Calculated results with some random noise added

Compound  Space group  Case  Functional  Remark  Result
wurtzite AlN  -  extra, interstitial H atom  approximate HSE06  -  CBM-referenced depth of ε(+1/-1) 2.63 eV
quartz (SiO2)  P3221  S on O's site next to Sn on Si's site  approximate HSE06  the host may rearrange around S_O–Sn_Si(-1)  binding energy (positive if they attract) (S_O(0) + Sn_Si(-1) → S_O–Sn_Si(-1)) 0.59 eV
beta-Ga2O3  C2/m  substitutional fluorine on the oxygen sublattice next to an oxygen atom at an interstitial site  approximate HSE06  F_O–O_i(-1) has rearranged away from the named sites  complex binding energy with E_F at the conduction band's bottom 2.89 eV
InGaZnO4  P2/m  first-neighbour pair formed by the V_Zn defect and a vacancy left by a missing Zn atom, an ordered alloy  approximate HSE06  v_Zn–v_Zn(-4) may not be converged; v_Zn–v_Zn can rearrange into a lower defect  location of ε(-3/-4) above the valence band edge 1.68 eV
3C-SiC  F-43m  oxygen in place of one carbon atom  approximate HSE06  -  distance of the +1/0 level below the conduction band 0.19 eV
diamond cubic Si  Fd-3m  Ge on the Si sublattice in the first coordination shell of one S atom in place of a host Si atom  approximate HSE06  -  binding energy in the neutral charge state -0.19 eV
monoclinic HfO2  P21/c  complex of a C atom occupying an O site and Zr at a Hf site  approximate HSE06  -  neutral binding energy 0.13 eV
ZB GaAs  -  Cu_Ga-Mg_Ga complex  approximate HSE06  -  binding energy when E_F lies at the conduction band's bottom -0.47 eV
β-Si3N4  P63/m  H_i defect adjacent to the Si_N substitutional defect  approximate HSE06  -  binding energy, neutral complex from neutral partners 3.76 eV
anatase (TiO2)  -  N on O's site next to Y on Ti's site  approximate HSE06  N_O–Y_Ti(+4) has rearranged away from the named sites; N_O–Y_Ti(+4) may not be converged; the host may rearrange around N_O–Y_Ti(+4)  energy lowering upon pairing, N_O(+5) + Y_Ti(-1) → N_O–Y_Ti(+4) 0.54 eV
wurtzite ZnO  P63mc  nearest-neighbour pair of the In-on-Zn substitution and Cu at a site normally held by Zn  approximate HSE06  -  binding energy (positive if they attract) (Cu_Zn(0) + In_Zn(+1) + e⁻ → Cu_Zn–In_Zn(0)) 0.47 eV
zinc-blende ZnTe  -  Al atom at an interstitial site in charge state +1  approximate r2SCAN  -  kinetic barrier to long-range diffusion (in all three dimensions) 0.53 eV
Si2N2O  Cmc21  +1 state of As on interstitial sites, orthorhombic  approximate HSE06  At the highest saddle the closed shell isn't the lowest electronic state; If the spin changes on the way, to 2 unpaired electrons, the barrier in r2SCAN could be as low as 0.53 eV; If the spin changes on the way, to 2 unpaired electrons, the barrier in HSE06 could be as low as 0.58 eV  migration barrier (along [0 0 1]) 0.93 eV
germanium  -  nearest-neighbor pair of an O interstitial and an Al atom occupying a Ge site  approximate HSE06  -  binding energy when E_F lies at the valence band's top 0.7 eV
HfZrO4  Pc  N on O's site next to Y on Zr's site, an ordered alloy  approximate HSE06  the host may rearrange around N_O–Y_Zr(+4); N_O–Y_Zr(+4) may not be converged; the host may rearrange around N_O(+5); N_O(+5) may not be converged  binding energy of the complex formed via N_O(+5) + Y_Zr(-1) → N_O–Y_Zr(+4) 0.57 eV
wurtzite GaN  P63mc  C on Ga's site next to Si on Ga's site  approximate HSE06  -  energy released by the reaction C_Ga(+1) + Si_Ga(+1) + e⁻ → C_Ga–Si_Ga(+1) 0.88 eV